film of K (110) on Ta₂O₅ (111) by ML-r2SCAN+rVV10 (remark: this method failed a lab check) -> Young contact angle θ_Y 0 °
AuNiSi2 (space group C2/c) by ML-r2SCAN -> energy of the lowest non-ferromagnetic order relative to the ferromagnetic state -1 meV per magnetic atom